V in Im-3m, Sb at infinite dilution by ML-r²SCAN → heat of solution from its element -0.88 eV
Nb in Im-3m, dilute In solute by ML-r²SCAN → heat of solution from its element -0.33 eV